ML-DFT-r2SCAN gives Hf3Zr4Ir2Pb18 (Pmm2) a wavelength (dip in reflectance) of 463 nm.
ML-DFT-r2SCAN gives La15Y5IrRh3S16 (P4/mmm) a wavelength (dip in reflectance) of 520 nm.
ML-DFT-r2SCAN predicts that BaTaIn3 (Pm-3m) has a wavelength (dip in reflectance) of 574 nm.
ML-DFT-r2SCAN gives VHfZn6 (Amm2) a wavelength (dip in reflectance) of 471 nm.
ML-DFT-r2SCAN predicts that Ba2Zn4Sc3Ga (P-4m2) has a wavelength (dip in reflectance) of 498 nm.
ML-DFT-r2SCAN gives ScHfCoIr (F-43m) a wavelength (dip in reflectance) of 547 nm.
ML-DFT-r2SCAN gives NaY2ZnCuIrS7 (Imma) a wavelength (dip in reflectance) of 602 nm.
ML-DFT-r2SCAN predicts that YFe2GeP (I4mm) has a wavelength (dip in reflectance) of 455 nm.
ML-DFT-r2SCAN predicts that TiPdPtGa (F-43m) has a wavelength (dip in reflectance) of 523 nm.
ML-DFT-r2SCAN predicts that MoPdIr2 (P4/mmm) has a wavelength (dip in reflectance) of 543 nm.
ML-DFT-r2SCAN gives Ti6Te2N (I4/mmm) a wavelength (dip in reflectance) of 468 nm.
ML-DFT-r2SCAN predicts that MnCd2In4Sn2 (C2/m) has a wavelength (dip in reflectance) of 556 nm.
ML-DFT-r2SCAN gives Ru2CuGa (Ibam) a wavelength (dip in reflectance) of 522 nm.
ML-DFT-r2SCAN gives Sr3La2Ga2CuSn13 (P-3) a wavelength (dip in reflectance) of 500 nm.
ML-DFT-r2SCAN gives CePd7Au4 (P-1) a wavelength (dip in reflectance) of 475 nm.
ML-DFT-r2SCAN predicts that NaIn5Cu4Sb3 (R-3) has a wavelength (dip in reflectance) of 567 nm.